Estimates, from a fitted model

ML-estimated bandgap [eV]
TiOS₀.₉₅Sr₀.₀₅ | 1.07
Ta₅Hg₃NO₁₄ | 2.98
Al₀.₆₃Mn₀.₃₇N | 2.80
CsLa₀.₉₄Ce₀.₀₆S₂ | 3.38
Ca₆Mn₆CuCl₂O₁₈ | 1.69
K₂Mo₂O₁₁S₂ | 3.44
Rb₂Pd₀.₉Sn₀.₁Br₆ | 1.57
Tl2Sn(AuS2)2 | 1.96
SrScCuTe3 | 1.02
YbH3O3 | 4.41
Fe₀.₂₆₄Ga₀.₀₆₆VSe₂ | 0.38
GdTeMoO₆ | 3.31
In0.94Ni0.06PO4 | 4.79
Cd4Au2I3 | 1.94
Rb0.05K0.95BiS2 | 1.36
Ag₂Al₂S₃Se | 3.06
Na₅Nd₄Sn₄O₁₆F | 4.31
BaGa₂SiSe₆ | 2.82
Rb0.6K0.4BaB5O9 | 4.27
Ba₁₂NaAs₄P₃O₁₄ | 2.04
Tl0.8K0.2SbP2S6 [P21] | 2.43
K₃FeMoBr₃Cl₆ | 2.17
InScCuS₃ | 1.55
Li₀.₀₇Ag₁.₉₃ZnSnS₄ | 1.95